Properties predicted by machine learning for real and hypothetical materials (not simulated directly).

crystal	space group	system	functional	surface energy γ [J m⁻²]
Al$_{4}$LaNaSi$_{4}$	P$\bar{3}$m1	(0001) surface	ML-r2SCAN	0.43